Rough figures, taken from calculations and perturbed at random

wurtzite GaN, Ga-site Al neighboring the Be interstitial
functional: approximate HSE06
binding energy (neutral pair from neutral constituents, positive means attraction): 0.41 eV

beta-Ga2O3 in C2/m, S on O's site next to Zr on Ga's site
functional: approximate HSE06
binding energy (neutral pair from neutral constituents, positive means attraction): -0.48 eV